TaNi2PdAu4 (11-1) surface (P21) by an ML model of the study of adsorption in HSE06 (starting from r2SCAN+rVV10's structures) -> HSE06-calculated sulfur adsorption energy ΔE_S -1.8 eV
RuTiC2 (10-14) surface (R-3m) by an ML model of the study of adsorption in HSE06 (starting from r2SCAN's structures) -> adsorption energy E_ads of OH calculated with the HSE06 hybrid functional 0.0 eV
Fe23B6 (331) surface (Fm-3m) by ML-RPBE -> adsorption energy of CO calculated with the RPBE functional -1.7 eV
cobalt(II,III) sulfide (Co3S4) (R-3m), (10-17)-oriented surface by ML-RPBE -> energy of hydrogen adsorption with the revised Perdew–Burke–Ernzerhof (RPBE) functional -0.1 eV
Sr2NbO4 (001) surface (I4/mmm) by ML-DFT (r2SCAN) -> energy of adsorption of CO (r²SCAN meta-GGA) -1.0 eV
Y2Os (001) surface (I4/mmm) by ML-RPBE -> energy of oxygen adsorption with the revised Perdew–Burke–Ernzerhof (RPBE) functional -2.3 eV
In11S16 (22-1) surface (C2/m) by an ML model of the study of adsorption in HSE06+D4 (starting from r2SCAN's structures) -> energy of adsorption of oxygen from D4-corrected HSE06 1.3 eV
Rh3S8 (11-20) surface (R-3) by an ML model of the study of adsorption in HSE06+D4 (starting from r2SCAN's structures) -> energy of adsorption of chlorine from D4-corrected HSE06 -0.5 eV
Na2V6Co3Cu12Pb (100) surface (Pm-3) by an ML model of the study of adsorption in HSE06 (starting from r2SCAN's structures) -> HSE06-calculated hydrogen adsorption energy ΔE_H -0.7 eV
FePd9In2 (110) surface (P4/mmm) by ML-RPBE -> energy of chlorine adsorption with the revised Perdew–Burke–Ernzerhof (RPBE) functional -0.8 eV
MoLaAs2 (011) surface (Pmn21) by ML-DFT (r2SCAN) -> H adsorption energy (r2SCAN) -0.7 eV
Er3Al2In4Ni3Ge8 (100) surface (Cmmm) by ML-RPBE -> energy of nitrogen adsorption with the revised Perdew–Burke–Ernzerhof (RPBE) functional -0.2 eV
Ba2CuO2Br (R-3m), (10-11) surface by an ML model of the study of adsorption in HSE06 (starting from r2SCAN's structures) -> HSE06-calculated sulfur adsorption energy ΔE_S -0.2 eV
Sr3GaO5 (101) surface (I4/mcm) by ML-DFT (r2SCAN) -> F adsorption energy (r2SCAN) -0.7 eV
LaPd4Cu (110) surface (Cmmm) by ML-RPBE -> energy of hydrogen adsorption with the revised Perdew–Burke–Ernzerhof (RPBE) functional -0.5 eV
ScAuGa (Pnma), (100) surface by ML-RPBE -> adsorption energy of OH calculated with the RPBE functional -1.6 eV
BaCuAsS3 (Pbam), (111) surface by ML-DFT (r2SCAN) -> energy of adsorption of CO (r²SCAN meta-GGA) -0.5 eV
Ca5GeP2 (130) surface (Cmce) by ML-RPBE -> energy of nitrogen adsorption with the revised Perdew–Burke–Ernzerhof (RPBE) functional -0.2 eV
Y2Dy2GeSiO (10-2) surface (C2/m) by ML-RPBE -> energy of hydrogen adsorption with the revised Perdew–Burke–Ernzerhof (RPBE) functional -0.9 eV
ordered Mg0.75Cd0.25Se (100) surface (P-43m) by ML-DFT (r2SCAN) -> H adsorption energy (r2SCAN) 1.5 eV
lead scandium antimonate (Pb2ScSbO6) (Pa-3), (111)-oriented surface by ML-RPBE -> energy of hydrogen adsorption with the revised Perdew–Burke–Ernzerhof (RPBE) functional -0.3 eV
SrLaY2CdCuSe7 (101) surface (P1) by ML-DFT (r2SCAN) -> O adsorption energy (r2SCAN) 0.4 eV
CsNdS2 (0001) surface (P63/mmc) by an ML model of the study of adsorption in HSE06+D4 (starting from r2SCAN's structures) -> energy of adsorption of oxygen from D4-corrected HSE06 1.5 eV
Ti11Al4Ga9 (010) surface (Cmmm) by ML-DFT (r2SCAN) -> H adsorption energy (r2SCAN) -0.5 eV